Calculated results with some random noise added

bulk hexagonal BN, B_N-Mg_B pair
functional: approximate HSE06
thermodynamic charge transition level (+1/0) from the valence band: 2.9 eV